These calculated values have been blurred a little, so none is exact

At the approximate HSE06 level, Si on As's site next to a vacancy of B in cubic BAs (space group F-43m) shows an energy of the 0/-1 transition above the valence band top of 0.13 eV.

At the approximate HSE06 level, the nearest-neighbour configuration of a single Sc atom replacing Zr and a single F atom replacing O in monoclinic ZrO2 shows a +1/0 level relative to the VBM of 0.63 eV.

At the approximate HSE06 level, the nearest-neighbour configuration of one N atom in an interstitial position and substitutional As on the Si site in silicon shows a location of ε(+2/0) above the valence band edge of 0.08 eV.

At the approximate HSE06 level, a Ti_Ga substitution beside C at an O site in β-Ga2O3 (space group C2/m) shows a thermodynamic +1/-1 level above the valence band of 3.23 eV.